Estimates for ideal, clean interfaces

* hexagonal Ru (0001)/rhombohedral KDyS2 (10-14) junction: estimated r2SCAN+rVV10 (remark: this method failed a lab check: work of separation) work of separation 1.6 J/m²